Compound; Space group; System; Theory; Remark; Result
amorphous silicon boron oxynitride (B/(Si+B) = 0.06, N/(N+O) = 0.31); -; -; ML-r2SCAN+rVV10; a learned potential made the glass; Young's modulus 112 GPa
silicon(IV) sulfide; I-42d, no. 122; F replacing S (F_S); ML-HSE06; further charges may be stable; transition level above valence band (0/-1) 2.94 eV